Machine-learning estimates, not calculations

The Sc_Si-Lu_C complex in 4H-silicon carbide in #186 was studied in ML-predicted DFT-HSE06 (remark: shallow levels aren't counted), where its E(+1/0) - E_VBM equals 1.27 eV.